Estimates, from a fitted model

Columns: ML-estimated atomic volume [Å³]; ML-estimated formation enthalpy [eV/atom]; ML-estimated bulk modulus [GPa]
SnCu₂Se₃F₂: 19.59, -0.90, 42.6
H₂LiCrC₆N₆: 14.56, 0.04, 19.4
Cu₄Cs₄OCl₁₀: 27.8, -1.41, 15.7
La21Bi7Mo8C12 (Fm-3m): 24.1, -0.57, 76
Eu₂SMoO₄: 15.47, -2.72, 108
TcHO4: 12.90, -1.28, 20.4
Mg3ZnH7: 10.06, -0.18, 46.1
KZn(CO3)(OH): 12.18, -1.73, 39.5